Surrogate-model predictions

* WSe2 (P63/mmc), migration of interstitial Pd, bulk 2H, charge 0: ML-r2SCAN diffusion barrier 0.99 eV
* rhombohedral LiTaO3, +1 state of interstitially diffusing Pt: ML-r2SCAN hopping barrier for long-range diffusion 1.63 eV
* bulk 2H-MoS2, Ta atom at an interstitial site carrying total charge +2: estimated r2SCAN migration energy 1.57 eV
* α-quartz SiO2, N interstitial [+1]: surrogate r2SCAN migration barrier 1.41 eV
* bixbyite In2O3, P interstitial in charge state -1: ML-estimated r2SCAN migration barrier 1.63 eV
* polar orthorhombic HfO2, interstitial In atom with charge +3: surrogate HSE06 migration barrier 2.13 eV
* Sc2O3, Ge(i) carrying total charge 0, bixbyite: surrogate HSE06 migration enthalpy 1.06 eV
* zinc-blende CdTe, Ta on interstitial sites, q = +5: ML-estimated r2SCAN migration enthalpy 1.78 eV
* rhombohedral YOF, Mn in interstitial configuration in the +1 charge state: surrogate r2SCAN migration barrier 2.09 eV
* SnO2 (P42/mnm), Mo migration by the interstitial mechanism, rutile, charge +4: estimated r2SCAN hopping barrier for long-range diffusion 1.42 eV
* ZnTe (F-43m), Cr_int in the +1 charge state, zinc-blende: ML-predicted r2SCAN migration barrier 0.52 eV
* Si2N2O, Mn interstitial with charge +2, orthorhombic: surrogate r2SCAN migration barrier 0.44 eV
* 4H-SiC, Cr on interstitial sites [+3]: surrogate HSE06 long-range migration barrier 3.03 eV
* silicon, Ga_Si bound to a nearest-neighbour Si vacancy with charge -2: surrogate r2SCAN long-range migration barrier 1.15 eV
* zircon, ZrSiO4, Ge_i, q = +4: ML-estimated r2SCAN migration barrier 0.99 eV
* GaN, vacancy-assisted Mo on Ga sites (with V_Ga) with charge -3, wurtzite: surrogate HSE06 migration barrier 2.57 eV